Within ML-r²SCAN, monoclinic ThMgCu2Se3S (Cm, #8) is found to have a θ_Debye of 243 K.